crystal & method & remark & valence band discontinuity ΔE$_{v}$ (positive if higher in the first layer) [eV] \\
\hline
β-AlIn$_{x}$Ga$_{1-x}$O$_{3}$ (x = 0.25)/β-Al$_{0.25}$In$_{0.5}$Ga$_{1.25}$O$_{3}$, (001) orientation, at the in-plane lattice constant of β-Ga$_{2}$O$_{3}$ & an ML model of a dielectric-dependent hybrid + spin-orbit coupling & this method failed a lab check & -0.33 \\